Calculated results with some random noise added

With approximate r2SCAN, we obtain for vacancy-mediated Ta_Ge (V_Ge partner) in charge state -3 in GeO2 (space group P42/mnm) (rutile) a kinetic barrier to long-range diffusion (along [0 0 1]) of 4.21 eV.